Machine-learning estimates for known or invented materials (not first-principles results):

According to ML-r2SCAN+rVV10 with HSE06 band edges, the cubic BaF₂(110)/cubic SrTiO₃(100) interface has a valence band offset (BaF₂ relative to SrTiO₃) of -2.8 eV. At the ML-r2SCAN+rVV10 level, ML WSi₂N₄ on a Rh(111) electrode shows an energy per unit area to separate the interface into unrelaxed slabs of 0.5 J/m^2. At the ML-r2SCAN+rVV10 level, monolayer GeS on Rh(111) shows an energy per unit area to separate the interface into unrelaxed slabs of 2.5 J/m^2. At the ML-r2SCAN+rVV10 level, ML WSe₂ on an Au(110) electrode shows an energy per unit area to separate the interface into unrelaxed slabs of 0.8 J/m^2. At the ML-r2SCAN+rVV10 level, Hf₂₈Nb₄.₆O₆₇.₄ glass (remark: a learned potential made the glass) shows an energy of formation ΔEf of -3.6 eV per atom. According to ML-HSE06, Ba₂SrLa₂Mn₂O₁₀ in P2₁/m has an electronic dielectric constant of 4.9. At the ML-r2SCAN level, a dilute Zn solute in Ni in Fm-3m shows a solution energy relative to the elemental solute of -0.4 eV. According to ML-r2SCAN, the copper titanium tantalum sulfide CuTiTaS₄ in Imma has a bulk elastic modulus of 98 GPa. At the ML-r2SCAN level, crystalline Nb₃Pt on an a-HfO₂ substrate (remark: a learned potential made the glass; this method failed a lab check) shows an EWF of 3.9 eV. According to ML-HSE06, CuGeS₂ in I4̄2d has an estimated bandgap of 0.0 eV. According to ML-r2SCAN, a neutral S-site vacancy in titanium zirconium sulfide TiZr₂S₂ in R3̄m (S-rich) has a formation energy of 4.3 eV. At the ML-r2SCAN+rVV10 with HSE06 band edges level, monolayer h-BN on NbS2 (remark: this method failed a lab check) shows an Ec − EF at the interface of 3.9 eV. At the ML-r2SCAN level, a (101̄3) slab of Au-La-Ga compound AuLa₂Ga₆ in P6/mmm shows a work function of 3.8 eV. At the ML-r2SCAN+rVV10, quasi-harmonic to first order level, the strontium lanthanum telluride Sr₄LaTe₅ in I4/mmm shows a r²SCAN orientation-averaged coefficient of linear thermal expansion at 300 K of 13 ×10⁻⁶ K⁻¹. At the ML-r2SCAN+U level, FeLiF6 in R-3 (remark: without LO-TO splitting) shows a maximum zone-center phonon frequency (no LO-TO splitting) of 665 cm-1. At the ML-HSE06 level, Al on Ge's site in ZnGeP2 in I-42d (remark: further charges may be stable) shows a (0/-) charge transition level above the VBM of 0.0 eV.